Machine-learning estimates for known or invented materials (not simulated directly)

ML-DFT (r2SCAN) run on Ta3In on amorphous SiO2 (remark: a learned potential made the glass) finished: unrelaxed work of adhesion = 0.70 J m⁻²
ML-DFT (r2SCAN) run on orthorhombic ZrSn3O8 (Cmmm, no. 65), (100) slab finished: surface energy γ = 1.30 J m⁻²
ML-DFT (r2SCAN) run on hexagonal CaY2Ge6 (P6/mmm, no. 191) finished: plasma frequency = 5.34 eV
ML-DFT (r2SCAN) run on Y2Pd3Ga4Al (P-4m2) finished: enthalpy of formation = -0.79 eV/atom
ML-DFT (r2SCAN) run on amorphous Si52Ta30Ti18 oxide (remark: a learned potential made the glass) finished: static dielectric constant = 8.7
ML-DFT (r2SCAN) run on tetragonal Sr3Ca4Mg14Si9Au3 (I4mm, no. 107) finished: enthalpy of formation = -0.46 eV/atom
an ML model of a dielectric-dependent hybrid with spin–orbit coupling run on β-(InxGa1−x)2O3 (x = 0.125)/β-(AlxGa1−x)2O3 (x = 0.375) heterostructure, (001) orientation, at the in-plane lattice constant of β-Al0.5Ga1.5O3 (remark: this method failed a lab check) finished: conduction-band edge of the second layer above that of the first layer = 0.86 eV
ML-DFT (r2SCAN) run on tetragonal copper dioxide (P42/mnm, no. 136), (110) slab finished: surface energy γ = 0.58 J m⁻²